Predictions of a model fitted to DFT for possibly hypothetical materials (not simulated directly):

an ML model of a dielectric-dependent hybrid + spin-orbit coupling gives β-AlIn0.25Ga0.75O3/β-In0.75Ga1.25Se3 on β-AlIn0.25Ga0.75O3(001) (remark: this method failed a lab check) a valence band lineup (β-AlIn0.25Ga0.75O3 measured from β-In0.75Ga1.25Se3) of -0.61 eV.
an ML model of a dielectric-dependent hybrid + spin-orbit coupling gives the BaTiO3/PbSnO3 heterojunction grown on BaZr0.75Sn0.25O3(001) (remark: this method failed a lab check) a valence band lineup (BaTiO3 measured from PbSnO3) of -0.04 eV.
an ML model of a dielectric-dependent hybrid + spin-orbit coupling predicts that the Na0.5Ag0.5NbO3/Ba0.5Pb0.5Sn0.25Ti0.75O3 heterojunction grown on KTaO3(001) (remark: this method failed a lab check) has a valence band lineup (Na0.5Ag0.5NbO3 measured from Ba0.5Pb0.5Sn0.25Ti0.75O3) of -0.03 eV.
an ML model of a dielectric-dependent hybrid + spin-orbit coupling predicts that the PbHfO3/NaTa0.75Nb0.25O3 heterojunction grown on PbHf0.75Sn0.25O3(001) (remark: this method failed a lab check) has a valence band lineup (PbHfO3 measured from NaTa0.75Nb0.25O3) of 0.64 eV.
an ML model of a dielectric-dependent hybrid + spin-orbit coupling predicts that the PbTiO3/LaIn0.5Lu0.5O3 heterojunction grown on KNbO3(001) (remark: this method failed a lab check) has a valence band lineup (PbTiO3 measured from LaIn0.5Lu0.5O3) of 0.75 eV.
an ML model of a dielectric-dependent hybrid + spin-orbit coupling predicts that the AgTaO3/Ba0.5Sr0.5HfO3 heterojunction grown on Sr0.5Pb0.5SnO3(001) (remark: this method failed a lab check) has a valence band lineup (AgTaO3 measured from Ba0.5Sr0.5HfO3) of 0.96 eV.
an ML model of a dielectric-dependent hybrid + spin-orbit coupling gives the NaNbO3/CaSnO3 heterojunction grown on BaTiO3(001) (remark: this method failed a lab check) a valence band lineup (NaNbO3 measured from CaSnO3) of 0.83 eV.
an ML model of a dielectric-dependent hybrid + spin-orbit coupling predicts that β-In0.25Ga1.75O3/β-Al0.25In0.25Ga1.5O3 on β-Al0.25In0.25Ga1.5O3(010) (remark: this method failed a lab check) has a valence band lineup (β-In0.25Ga1.75O3 measured from β-Al0.25In0.25Ga1.5O3) of -0.05 eV.
an ML model of a dielectric-dependent hybrid + spin-orbit coupling predicts that the β-(Al0.25Ga0.75)2O3/β-AlIn0.5Ga0.5O3 heterojunction grown on β-AlIn0.5Ga0.5O3(−201) (remark: this method failed a lab check) has a valence band lineup (β-Al0.5Ga1.5O3 measured from β-AlIn0.5Ga0.5O3) of -0.13 eV.
an ML model of a dielectric-dependent hybrid + spin-orbit coupling gives β-Al1.5In0.5O3/β-Ga2O3 on β-Al0.25Ga1.75O3(010) (remark: this method failed a lab check) a valence band lineup (β-Al1.5In0.5O3 measured from β-Ga2O3) of -0.22 eV.
an ML model of a dielectric-dependent hybrid + spin-orbit coupling gives the β-Al0.75In0.5Ga0.75O3/β-(Al0.75In0.25)2O3 heterojunction grown on β-Lu0.75In1.25O3(010) (remark: this method failed a lab check) a valence band lineup (β-Al0.75In0.5Ga0.75O3 measured from β-Al1.5In0.5O3) of 0.27 eV.
an ML model of a dielectric-dependent hybrid + spin-orbit coupling predicts that SrTiO3/YLuO3 on SrTiO3(001) (remark: this method failed a lab check) has a valence band lineup (SrTiO3 measured from YLuO3) of -0.18 eV.
an ML model of a dielectric-dependent hybrid + spin-orbit coupling predicts that the SrSn0.25Ti0.75O3/AgNbO3 heterojunction grown on SrHfO3(001) (remark: this method failed a lab check) has a valence band lineup (SrSn0.25Ti0.75O3 measured from AgNbO3) of -0.62 eV.
an ML model of a dielectric-dependent hybrid + spin-orbit coupling gives the β-(In0.25Ga0.75)2O3/β-Al0.25In0.25Ga1.5O3 heterojunction grown on β-Ga2O3(−201) (remark: this method failed a lab check) a valence band lineup (β-In0.5Ga1.5O3 measured from β-Al0.25In0.25Ga1.5O3) of 0.20 eV.
an ML model of a dielectric-dependent hybrid + spin-orbit coupling predicts that PbTiO3/KNbO3 on LaScO3(001) (remark: this method failed a lab check) has a valence band lineup (PbTiO3 measured from KNbO3) of 0.82 eV.
an ML model of a dielectric-dependent hybrid + spin-orbit coupling gives PbZr0.75Sn0.25O3/PbZr0.25Ti0.75O3 on PbSnO3(001) (remark: this method failed a lab check) a valence band lineup (PbZr0.75Sn0.25O3 measured from PbZr0.25Ti0.75O3) of -0.16 eV.
an ML model of a dielectric-dependent hybrid + spin-orbit coupling gives the SrZrO3/AgTaO3 heterojunction grown on PbSnO3(001) (remark: this method failed a lab check) a valence band lineup (SrZrO3 measured from AgTaO3) of -1.09 eV.
an ML model of a dielectric-dependent hybrid + spin-orbit coupling gives the β-(Al0.25Ga0.75)2O3/β-Al0.5In0.25Ga1.25O3 heterojunction grown on β-Al0.75In0.25GaO3(010) (remark: this method failed a lab check) a valence band lineup (β-Al0.5Ga1.5O3 measured from β-Al0.5In0.25Ga1.25O3) of -0.03 eV.
an ML model of a dielectric-dependent hybrid + spin-orbit coupling gives the KNbO3/LaGa0.5Sc0.5O3 heterojunction grown on SrZr0.5Ti0.5O3(001) (remark: this method failed a lab check) a valence band lineup (KNbO3 measured from LaGa0.5Sc0.5O3) of 0.23 eV.
an ML model of a dielectric-dependent hybrid + spin-orbit coupling gives NaTa0.5Sb0.5O3/KTaO3 on Sr0.5Ca0.5HfO3(001) (remark: this method failed a lab check) a valence band lineup (NaTa0.5Sb0.5O3 measured from KTaO3) of -0.32 eV.
an ML model of a dielectric-dependent hybrid + spin-orbit coupling predicts that the La0.5Y0.5InO3/LaYO3 heterojunction grown on KTaO3(001) (remark: this method failed a lab check) has a valence band lineup (La0.5Y0.5InO3 measured from LaYO3) of 0.15 eV.
an ML model of a dielectric-dependent hybrid + spin-orbit coupling gives the La0.5Y0.5LuO3/SrSnO3 heterojunction grown on Ba0.5Sr0.5Hf0.75Ti0.25O3(001) (remark: this method failed a lab check) a valence band lineup (La0.5Y0.5LuO3 measured from SrSnO3) of 1.12 eV.
an ML model of a dielectric-dependent hybrid + spin-orbit coupling predicts that the BiScO3/KNbO3 heterojunction grown on Ba0.5Pb0.5Zr0.5Ge0.5O3(001) (remark: this method failed a lab check) has a valence band lineup (BiScO3 measured from KNbO3) of 0.46 eV.
an ML model of a dielectric-dependent hybrid + spin-orbit coupling predicts that Sr0.5Pb0.5ZrO3/PbHfO3 on BiInO3(001) (remark: this method failed a lab check) has a valence band lineup (Sr0.5Pb0.5ZrO3 measured from PbHfO3) of 0.06 eV.
an ML model of a dielectric-dependent hybrid + spin-orbit coupling predicts that the β-Al2O3/β-Al1.25In0.5Ga0.25O3 heterojunction grown on β-Al0.5Ga1.5O3(−201) (remark: this method failed a lab check) has a valence band lineup (β-Al2O3 measured from β-Al1.25In0.5Ga0.25O3) of -0.59 eV.
an ML model of a dielectric-dependent hybrid + spin-orbit coupling predicts that the Sr0.5Ca0.5SnO3/AgNbO3 heterojunction grown on PbSn0.5Ti0.5O3(001) (remark: this method failed a lab check) has a valence band lineup (Sr0.5Ca0.5SnO3 measured from AgNbO3) of -1.47 eV.
an ML model of a dielectric-dependent hybrid + spin-orbit coupling predicts that the KTa0.25Nb0.75O3/SrZr0.75Hf0.25O3 heterojunction grown on BiAl0.25Sc0.75O3(001) (remark: this method failed a lab check) has a valence band lineup (KTa0.25Nb0.75O3 measured from SrZr0.75Hf0.25O3) of 0.41 eV.
an ML model of a dielectric-dependent hybrid + spin-orbit coupling predicts that β-AlGaO3/β-Ga2O3 on β-Al1.25In0.5Ga0.25O3(010) (remark: this method failed a lab check) has a valence band lineup (β-AlGaO3 measured from β-Ga2O3) of -0.01 eV.
an ML model of a dielectric-dependent hybrid + spin-orbit coupling predicts that the La0.5Bi0.5AlO3/Na0.5Ag0.5SbO3 heterojunction grown on SrTiO3(001) (remark: this method failed a lab check) has a valence band lineup (La0.5Bi0.5AlO3 measured from Na0.5Ag0.5SbO3) of -0.40 eV.
an ML model of a dielectric-dependent hybrid + spin-orbit coupling gives the KTaO3/PbSn0.25Ti0.75O3 heterojunction grown on YScO3(001) (remark: this method failed a lab check) a valence band lineup (KTaO3 measured from PbSn0.25Ti0.75O3) of -1.06 eV.
an ML model of a dielectric-dependent hybrid + spin-orbit coupling gives La0.5Y0.5InO3/BiScO3 on Ba0.5Sr0.5TiO3(001) (remark: this method failed a lab check) a valence band lineup (La0.5Y0.5InO3 measured from BiScO3) of -0.73 eV.
an ML model of a dielectric-dependent hybrid + spin-orbit coupling gives the LaAl0.75Ga0.25O3/NaTa0.5Sb0.5O3 heterojunction grown on K0.5Ag0.5NbO3(001) (remark: this method failed a lab check) a valence band lineup (LaAl0.75Ga0.25O3 measured from NaTa0.5Sb0.5O3) of 0.50 eV.